These calculated values have been blurred a little, so none is exact.

With exchange and correlation described by approximate DFT (r2SCAN), the E_bind of the vacancy-impurity complex (attractive if > 0) for migration of the Ag_Cu–V_Cu pair in copper (Cu) is about 0.14 eV.
We report the approximate DFT (r2SCAN) E_bind of the vacancy-impurity complex (attractive if > 0) for migration of the Co_Au–V_Au pair in gold (Au) as 0.00 eV.
With approximate DFT (r2SCAN), the E_bind of the vacancy-impurity complex (attractive if > 0) for migration of the Cu_Nb–V_Nb pair in niobium (Nb) is 0.31 eV.
Result for migration of the Ge_Ru–V_Ru pair in ruthenium (Ru), approximate DFT (r2SCAN) level, E_bind of the vacancy-impurity complex (attractive if > 0): 0.43 eV.
If approximate DFT (r2SCAN) is used for migration of the Ga_Au–V_Au pair in gold (Au), the resulting E_bind of the vacancy-impurity complex (attractive if > 0) is about 0.17 eV.
Evaluating the E_bind of the vacancy-impurity complex (attractive if > 0) for migration of the Nb_Ti–V_Ti pair in hcp titanium with approximate DFT (r2SCAN) gives 0.1 eV.
What does approximate DFT (r2SCAN) give for the E_bind of the vacancy-impurity complex (attractive if > 0) of Cr migration by the vacancy mechanism in Ti (P63/mmc, hcp, on Ti's site, paired with a vacancy of Ti)? about 0.13 eV.
Within the approximate DFT (r2SCAN) approximation, the E_bind of the vacancy-impurity complex (attractive if > 0) for vanadium migration by the vacancy mechanism in Al (Fm-3m, fcc, on Al's site, paired with a vacancy of Al) takes the value 0.08 eV.
In the approximate DFT (r2SCAN) description of vacancy-mediated vanadium diffusion on the titanium sublattice in hcp titanium (remark: The search reached its limit of time before it had tried every likely hop, so a lower path is likelier than usual), the E_bind of the vacancy-impurity complex (attractive if > 0) is 0.11 eV.
Note that the approximate DFT (r2SCAN) E_bind of the vacancy-impurity complex (attractive if > 0) for migration of the Ti_Ru–V_Ru pair in ruthenium (Ru) is about 0.09 eV.
